Q: What does an ML model of a dielectric-dependent hybrid + spin-orbit coupling give for the interface of Na0.5K0.5TaO3 with SrSn0.75Zr0.25O3, (001) orientation, at the in-plane lattice constant of Sr0.5Pb0.5Hf0.75Ge0.25O3 (remark: this method failed a lab check)?
A: The conduction band step from K0.5Na0.5TaO3 to SrZr0.25Sn0.75O3 is 1.15 eV.

Q: What does ML-r2SCAN give for K2PdH2F8 [C2/m]?
A: The m_h is 15.3 m₀.

Task: estimate the ML-HSE06 result for Ge5S6 [F-43m].
Answer: estimated band-gap energy 2.09 eV

Q: What does ML-r2SCAN give for a neutral O vacancy in Ba2IrO4 [I4/mmm] (O-rich)?
A: The ΔE_f is 3.14 eV.

Q: What does ML-HSE06 + spin-orbit coupling give for In0.25Al0.75P/AlAs0.25P0.75 on GaAs0.625P0.375(110) (remark: this method failed a lab check)?
A: The valence band step from AlAs0.25P0.75 to In0.25Al0.75P is -0.01 eV.

Q: What does ML-HSE06 give for MoNbTe3I [C2/m]?
A: The estimated band-gap energy is 0.62 eV.

Q: What does ML-HSE06 on a learned potential's paths give for Pb migration by the vacancy mechanism in ZrPtPb2S4O2 [I212121] (charge: 2, path: the easiest)?
A: The migration barrier is 1.27 eV.

Q: What does ML-HSE06+D3 give for Cu2RuTi8S [P3m1]?
A: The estimated band-gap energy is 0.00 eV.

Q: What does ML-r2SCAN with HSE06 band edges give for manganese-site palladium in MnCu2GeS4 [I-42m] (remark: further charges may be stable)?
A: The (0/-1) CTL above the VBM is 1.00 eV.

Q: What does ML-HSE06 give for tin-site antimony in SnTiCa2Si2O10 [P-1] (remark: further charges may be stable)?
A: The (+1/0) CTL above the VBM is 3.94 eV.

Q: What does ML-r2SCAN+rVV10 give for a-ITZO (In:Zn:Sn = 46:38:16) (remark: a learned potential made the glass)?
A: The formation energy is -1.70 eV per atom.

Task: estimate the ML-r2SCAN result for NaSr4B3O9 [Ama2].
Answer: ε(0) 10.9

Task: estimate the ML-r2SCAN result for amorphous Hf59Ta28Al13 oxide (remark: a learned potential made the glass).
Answer: static k value 17.7

Task: estimate the ML-HSE06 result for the (01-12) surface of YRhO3 [R-3] (from the bulk band edges).
Answer: IP 4.90 eV

Q: What does ML-r2SCAN give for the (001) surface of Ni2ScIrO6 [C2/m]?
A: The surface energy σ is 1.24 J m⁻².

Q: What does ML-r2SCAN give for the Ba8S15(111) surface [P1]?
A: The surface energy σ is 0.38 J m⁻².